compound  symmetry  system  method  remark  ε(−/0) − Ev [eV]
Ba₃Al₂As₄  C2/c  Ba-on-Al antisite defect (Ba_Al)  ML-hybrid DFT (HSE06)  further charges may be stable  0.36
AgGaSiS₄  I-4  Sn incorporated on the Ga sublattice (Sn_Ga)  ML-DD-RSH-CAM  further charges may be stable  2.70
Ac₃Mo₄O₁₆F  P-1  O-on-F antisite defect (O_F)  ML-r2SCAN with HSE06 band edges  further charges may be stable  2.13
Sr₂MgTeO₆  C2  Sb incorporated on the Te sublattice (Sb_Te)  ML-r2SCAN with HSE06 band edges  further charges may be stable  1.10
Sc(BF4)3  P63/m  interstitial F  ML-r2SCAN with HSE06 band edges  further charges may be stable  3.17
MgSe  F-43m  Li incorporated on the Mg sublattice (Li_Mg)  ML-hybrid DFT (HSE06)  further charges may be stable  0.81
Cu2CdSiTe4  I-42m  Pd on Cd's site  ML-r2SCAN+rVV10 with HSE06 band edges  further charges may be stable  0.47
NaErO₂  C2/c  At incorporated on the O sublattice (At_O)  ML-hybrid DFT (HSE06)  further charges may be stable; 4f levels left out  5.59
Ag₂BeGeS₄  I-4  Pd incorporated on the S sublattice (Pd_S)  ML-r2SCAN with HSE06 band edges  further charges may be stable  1.66
PbO  P4/nmm  C incorporated on the O sublattice (C_O)  ML-hybrid DFT (HSE06)  further charges may be stable  1.29
Er6Sc2CuAgS13  P1  Cu on Sc's site  ML-hybrid DFT (HSE06)  further charges may be stable; 4f levels left out  0.16
MgSiN₂  Pna2₁  Si-on-N antisite defect (Si_N)  ML-hybrid DFT (HSE06)  further charges may be stable  2.90
SiC  P6₃mc  Al incorporated on the Si sublattice (Al_Si)  ML-DFT (r2SCAN)  further charges may be stable  0.31
PbSbO₂Br  Cmcm  C incorporated on the Sb sublattice (C_Sb)  ML-r2SCAN with HSE06 band edges  further charges may be stable  1.00
ZnS  R3m  Li incorporated on the Zn sublattice (Li_Zn)  ML-r2SCAN with HSE06 band edges  further charges may be stable  0.29
HfZrIr₂Sb₂  P-4m2  Sm incorporated on the Zr sublattice (Sm_Zr)  ML-hybrid DFT (HSE06)  further charges may be stable; 4f levels left out  0.04
SrLaZnRuO₆  P2₁  Ge incorporated on the La sublattice (Ge_La)  ML-hybrid DFT (HSE06)  further charges may be stable  2.02
Li(NH₃)BH₄  Pnma  C incorporated on the N sublattice (C_N)  ML-hybrid DFT (HSE06)  further charges may be stable  5.53
CsHfF5  Cmce  Al on Hf's site  ML-DD-RSH-CAM  further charges may be stable  4.50
GaFe₃O₆  R-3  Ba incorporated on the Ga sublattice (Ba_Ga)  ML-r2SCAN with HSE06 band edges  further charges may be stable  1.34
low-BaSi₂O₅  -  N incorporated on the O sublattice (N_O)  ML-hybrid DFT (HSE06)  further charges may be stable  2.53
Sc₂CF₂  P-3m1  Mg incorporated on the Sc sublattice (Mg_Sc)  ML-hybrid DFT (HSE06)  further charges may be stable  0.39
SrC2O2N2  R3c  S on N's site  ML-r2SCAN with HSE06 band edges  further charges may be stable  5.00
GeSn(BO₃)₂  R-3  F incorporated on the O sublattice (F_O)  ML-DD-RSH-CAM  further charges may be stable  3.96